# Surrogate-model predictions for known or invented materials (not calculations)

Task: estimate the ML-r2SCAN+rVV10 result for amorphous Ba40H29N31 at 2.341 g/cm³ (remark: a learned potential made the glass).
Answer: Young's modulus 47.8 GPa

Task: estimate the ML-r2SCAN+rVV10 result for glassy arsenic-tellurium-selenium (23 at.% As, 15 at.% Te and 62 at.% Se) (remark: a learned potential made the glass).
Answer: Young's modulus 14.8 GPa

Task: estimate the ML-r2SCAN+rVV10 result for non-crystalline Bi3Ta2 (mass density 2.102 g cm⁻³) (remark: a learned potential made the glass).
Answer: Young's modulus 50.1 GPa

Task: estimate the ML-r2SCAN+rVV10 result for amorphous Zr85La15 oxynitride with 14% N (remark: a learned potential made the glass).
Answer: Young's modulus 129 GPa

Q: What does ML-r2SCAN+rVV10 give for glassy Si-Sr-La-B-O (cation ratio Si:Sr:La:B = 63:19:9:9) (remark: a learned potential made the glass)?
A: The Young's modulus is 61 GPa.

Task: estimate the ML-r2SCAN+rVV10 result for glassy Ti-Al-Ta-O (cation ratio Ti:Al:Ta = 60:34:6) (remark: a learned potential made the glass).
Answer: Young's modulus 135 GPa

Task: estimate the ML-r2SCAN+rVV10 result for amorphous Ga19Sn13Te39Se29 (remark: a learned potential made the glass).
Answer: Young's modulus 24.6 GPa

Q: What does ML-r2SCAN+rVV10 give for glassy germanium-phosphorus-selenium (5 at.% Ge, 6 at.% P and 89 at.% Se) (remark: a learned potential made the glass)?
A: The Young's modulus is 12.2 GPa.

Q: What does ML-r2SCAN+rVV10 give for glassy indium-germanium-phosphorus-selenium (2 at.% In, 7 at.% Ge, 36 at.% P and 55 at.% Se) (remark: a learned potential made the glass)?
A: The Young's modulus is 16.9 GPa.

Task: estimate the ML-r2SCAN+rVV10 result for amorphous As43Sb11Se46 (remark: a learned potential made the glass).
Answer: Young's modulus 17.5 GPa

Task: estimate the ML-r2SCAN+rVV10 result for glassy Al-Ge-Zn-O (cation ratio Al:Ge:Zn = 38:38:24) (remark: a learned potential made the glass).
Answer: Young's modulus 99 GPa

Task: estimate the ML-r2SCAN+rVV10 result for glassy Hf32.9Lu4.3Si2O30.4N30.4 (remark: a learned potential made the glass).
Answer: Young's modulus 159 GPa

Q: What does ML-r2SCAN+rVV10 give for glassy B-K-Si-Hf-O (cation ratio B:K:Si:Hf = 37:34:25:4) (remark: a learned potential made the glass)?
A: The Young's modulus is 31.6 GPa.

Task: estimate the ML-DFT (r2SCAN) result for non-crystalline iron-cobalt-zirconium (73 at.% Fe, 19 at.% Co and 8 at.% Zr) (remark: a learned potential made the glass; the modulus is about 15% above a fully relaxed glass's).
Answer: Young's modulus 143 GPa

Task: estimate the ML-r2SCAN+rVV10 result for amorphous Zr58Nb36Te6 oxide (remark: a learned potential made the glass).
Answer: Young's modulus 107 GPa

Q: What does ML-r2SCAN+rVV10 give for glassy germanium-tellurium-selenium (65 at.% Ge, 22 at.% Te and 13 at.% Se) (remark: a learned potential made the glass)?
A: The Young's modulus is 43.8 GPa.

Q: What does ML-DFT (r2SCAN) give for non-crystalline copper-yttrium (69 at.% Cu and 31 at.% Y) (remark: a learned potential made the glass; the modulus is about 15% above a fully relaxed glass's)?
A: The Young's modulus is 59 GPa.

Task: estimate the ML-r2SCAN+rVV10 result for glassy Al36.8Lu5.5O46.2N11.5 (remark: a learned potential made the glass).
Answer: Young's modulus 161 GPa

Task: estimate the ML-r2SCAN+rVV10 result for glassy Y-doped HfO2 (16 cation % Y) (remark: a learned potential made the glass).
Answer: Young's modulus 145 GPa

Task: estimate the ML-r2SCAN+rVV10 result for glassy aluminum-hydrogen (42 at.% Al and 58 at.% H, mass density 2.273 g cm⁻³) (remark: a learned potential made the glass).
Answer: Young's modulus 130 GPa

Q: What does ML-DFT (r2SCAN) give for non-crystalline iron-cobalt-hafnium-boron (64 at.% Fe, 15 at.% Co, 3 at.% Hf and 18 at.% B) (remark: a learned potential made the glass; the modulus is about 15% above a fully relaxed glass's)?
A: The Young's modulus is 170 GPa.

Task: estimate the ML-r2SCAN+rVV10 result for glassy Ti-Si-Nb-O (cation ratio Ti:Si:Nb = 43:43:14) (remark: a learned potential made the glass).
Answer: Young's modulus 74 GPa

Task: estimate the ML-r2SCAN+rVV10 result for glassy Ti34.2O60.5N5.3 (remark: a learned potential made the glass).
Answer: Young's modulus 134 GPa

Task: estimate the ML-r2SCAN+rVV10 result for glassy La/Ta-doped SiO2 (6 cation % La and 5 cation % Ta) (remark: a learned potential made the glass).
Answer: Young's modulus 65 GPa